Estimates, from a fitted model

# ML-estimated hardness [gigapascals]; ML-estimated melting temperature [kelvins]; ML-estimated Debye temperature [K]; ML-estimated formation enthalpy [eV/atom]
Ba₂Si₂Sr is 2.31, 1324, 200, -0.47
SnGe₀.₄Si₀.₆ is 4.40, 785, 300, 0.02
Er₁.₈Ho₀.₂Pt₂O₇ is 11.6, 1980, 380, -2.2
CoMnPSb is 6.2, 1226, 370, -0.35